According to ML-r²SCAN, neutral V_N in CoTh2N3 in Immm, orthorhombic (N-rich conditions) has a ΔEf of 2.12 eV.
At the ML-r²SCAN level, neutral V_B in Ba2YB18 in P4/mmm, tetragonal (B-rich conditions) shows a ΔEf of 3.95 eV.
According to ML-r²SCAN+rVV10, neutral V_Mg in Sr2MgAl in Fm-3m, cubic (Mg-rich conditions) has a ΔEf of 0.34 eV.
According to ML-r²SCAN, neutral V_Hf in ordered Hf0.75Ti0.25 in Imm2, orthorhombic (Hf-rich conditions) has a ΔEf of 2.62 eV.
At the ML-r²SCAN level, a neutral Si vacancy in Cs2ZnSiO4 in Cmc21 (Si-rich) shows a ΔEf of 12.26 eV.
According to ML-r²SCAN+rVV10, neutral V_Te in BaSnTe2 in I41/amd, tetragonal (Te-rich conditions) has a ΔEf of 2.80 eV.
According to ML-r²SCAN+rVV10, neutral V_O in GdOI in P4/nmm, tetragonal (O-rich conditions) has a ΔEf of 6.94 eV.
At the ML-HSE06 level, neutral V_O in ZnCu2O3 in Cmc21, orthorhombic (O-rich conditions) shows a ΔEf of 2.49 eV.
According to ML-r²SCAN, neutral V_Se in Au2CSe in P1, triclinic (Se-rich conditions) has a ΔEf of 1.77 eV.
At the ML-r²SCAN+rVV10 level, neutral V_Cs in CsSrNbS4 in P21/m, monoclinic (Cs-rich conditions) shows a ΔEf of 4.64 eV.
At the ML-r²SCAN+U level, neutral V_Cr in Ba2NiCrO6 in Fm-3m, cubic (Cr-rich conditions) shows a ΔEf of 9.56 eV.
At the ML-r²SCAN level, neutral V_O in Sr6CaTi(BO3)6 in R-3, rhombohedral (O-rich conditions) shows a ΔEf of 5.97 eV.